Surrogate-model predictions

[ML-HSE06] 4H-SiC, complex of boron at a silicon site and a Ni_C substitution: binding energy in the neutral charge state = 2.96 eV
[estimated HSE06] sinoite (Si2N2O), Te on O's site next to interstitial Na: charge-conserving binding energy for Te_O(0) + Na_i(+1) → Te_O–Na_i(+1) = 0.43 eV
[surrogate HSE06] monoclinic ZrO2 (P21/c), In-on-Zr substitution next to Se occupying one O site: stabilization energy of the pair in In_Zr(-1) + Se_O(0) → In_Zr–Se_O(-1) = 0.5 eV
[ML-predicted HSE06] A-type La2O3, 1NN complex of Mn on the La sublattice with one Zn atom in place of a host La atom: binding energy (positive if they attract) (Mn_La(+2) + Zn_La(+1) → Mn_La–Zn_La(+3)) = 0.46 eV
[surrogate HSE06] wurtzite GaN (P63mc), Hf on Ga's site next to Ti on Ga's site: binding energy for all-neutral constituents = 0.18 eV
[ML-estimated HSE06] β-Ga2O3 (C2/m), single C atom replacing O in the first coordination shell of Sc substituting for Ga: defect-pair binding energy for C_O(+1) + Sc_Ga(0) → C_O–Sc_Ga(+1) = -0.01 eV
[estimated HSE06] α-quartz SiO2, As_Si-C_i complex: binding energy (positive if they attract) (As_Si(-1) + C_i(-2) → As_Si–C_i(-3)) = -0.42 eV
[surrogate HSE06] HfZrO4 (Pc), Ba_Zr-Y_Zr complex, an ordered alloy: binding energy (attraction positive) for Ba_Zr(0) + Y_Zr(-1) → Ba_Zr–Y_Zr(-1) = 0.11 eV